Estimates for ideal, clean interfaces

| crystal | theory | remark | result |
|---|---|---|---|
| V3Sb (111) [Pm-3n] on top of CaH2 (001) [Pnma] | estimated r2SCAN+rVV10 | this method failed a lab check: work of separation | interface separation energy 2.02 J/m2 |
| interface between V (110) and C40-type TaSi2 (11−21) | estimated r2SCAN+rVV10 | this method has passed no lab check, and failed one on pairs that react | work of interfacial separation per unit area 4.7 J/m2 |
| LaVO4 (001) [P2_1/c] on top of SiO2 (001) [P4_12_12] | estimated r2SCAN+rVV10 | - | interface separation energy 2.03 J/m2 |
| I4/mcm CuAl2(211) on P63/mmc Pm(0001) | estimated r2SCAN+rVV10 | - | interface separation energy 2.71 J/m2 |
| Pd3Sn (100) [Pm-3m] on top of YP (100) [Fm-3m] | estimated r2SCAN+rVV10 | - | interface separation energy 2.78 J/m2 |
| I4/mmm Y2BiO2(101) on C2/c YNbO4(010) | estimated r2SCAN+rVV10 | this method failed a lab check: work of separation | interface separation energy 1.1 J/m2 |
| BaNbO3 (111) [Pm-3m] on top of AuZn (111) [Pm-3m] | estimated r2SCAN+rVV10 | - | interface separation energy 2.25 J/m2 |
| ZnO (11-20) [P6_3mc] on top of SrCaSn (001) [Pnma] | estimated r2SCAN+rVV10 | - | interface separation energy 1.45 J/m2 |
| F-43m TiNiSn(110) on Pnma YAlO3(100) | estimated r2SCAN+rVV10 | - | interface separation energy 1.68 J/m2 |
| Nb3Sn (110) [Pm-3n] on top of BaAg5 (11-21) [P6/mmm] | estimated r2SCAN+rVV10 | - | interface separation energy 2.37 J/m2 |
| P41212 MgAs4(100) on I-42m Cu2ZnGeSe4(001) | estimated r2SCAN+rVV10 | - | interface separation energy 0.72 J/m2 |
| interface between Ta (110) and B-ended aluminium diboride-type TiB2 (0001) | estimated r2SCAN+rVV10 | this method has passed no lab check, and failed one on pairs that react | work of interfacial separation per unit area 7.42 J/m2 |
| CeO2 (111) [Fm-3m] on top of CsS (010) [Immm] | estimated r2SCAN+rVV10 | - | interface separation energy 0.43 J/m2 |
| TaSb2 (10-1) [C2/m] on top of Bi3Se4 (0001) [R-3m] | estimated r2SCAN+rVV10 | - | interface separation energy 0.69 J/m2 |
| LaCu2 (10-11) [P6/mmm] on top of BaI2 (100) [Pnma] | estimated r2SCAN+rVV10 | this method failed a lab check: work of separation | interface separation energy 0.53 J/m2 |
| ScB2 (11-20) [P6/mmm] on top of Bi4Se3 (0001) [R-3m] | estimated r2SCAN+rVV10 | - | interface separation energy 1.73 J/m2 |